Estimates, from a fitted model

# ML-estimated lattice parameter c [Å]
Nd2Rh7B3 [P6/mmm] | 8.60
CsEuO₂ [R-3m, No. 166] | 16.94
YbNi₆Sn₆ [P6/mmm, No. 191] | 8.68
HoSn₆Ru₆ [P6/mmm, No. 191] | 8.22
BaCu₅.₈₅Ag₀.₁₅P₂ [P4/mmm, No. 123] | 8.89
MnIn0.3Fe0.7Ni2 [I4/mmm] | 7.21
CeEuAsO [P4/nmm, No. 129] | 11.27
TlFeO₂ [R3m, No. 160] | 10.73
Sr₃BiYO₆ [R-3c, No. 167] | 13.49
YbPt0.1Ni0.9As [P63/mmc] | 6.92
Eu(BiHf)₂ [I4/mmm, No. 139] | 12.77
CaCu2As2 [I4/mmm] | 9.93
In₂Sn₂S₂O₅ [I4/mmm, No. 139] | 15.52
Hf2AgSb3 [P-4m2] | 8.28
HfCuCO [P4/nmm, No. 129] | 8.93
RbTbF₄ [P-6, No. 174] | 6.53